Formula  Space group  Case  Method  Remark  Result
NaMgTiTaO6  P21  -  ML-r²SCAN  -  static dielectric constant 34.6
HfTiGe  I4/mmm  (100) surface  ML-RPBE  -  energy of oxygen adsorption with the revised Perdew–Burke–Ernzerhof (RPBE) functional -3.12 eV
rubidium protactinium tin sulfide (Rb$_{3}$PaSn$_{2}$S$_{6}$)  P$\bar{1}$  (12$\bar{1}$) face  ML-r2SCAN+rVV10  -  surface energy γ 0.33 J m-2
IrSbTe4  Pc  neutral Te vacancy, Te-rich  ML-r²SCAN  -  energy of formation 1.51 eV
FrRb4F5  C2/m  -  ML-r²SCAN  -  static dielectric constant 7.3
monoclinic CuH4MgO4  C2/c  -  ML-HSE  -  predicted E$_{g}$ 4.37 eV
Al$_{2}$NaBa$_{6}$Si$_{2}$N$_{9}$ (001)  P$\bar{1}$  -  ML-r²SCAN  -  E$_{vac}$ − E$_{VBM}$ 1.54 eV
gallium(II) telluride  P6$_{3}$/mmc  F atom occupying a Te lattice site  ML-HSE  further charges may be stable  (1+/0) charge transition level above the VBM 0.22 eV